## Ti3AsTe3 (space group P63/m)
ML-r2SCAN+rVV10 results
elastic tensor component C33: 113 GPa

## V3In3Si2Ru8 (space group R-3m)
ML-r2SCAN meta-GGA results
elastic tensor component C44: 101.3 GPa

## Sn(100) on LiCl(110) (rock salt structure)
ML-r2SCAN+rVV10 results
remark: this method failed a lab check
min(W_sep, 2γ_metal): 0.300 J/m²

## TaAlTlIr2Pt3 (space group P3m1)
ML-r2SCAN meta-GGA results
minimum unscreened ħω_p over polarizations: 2.20 eV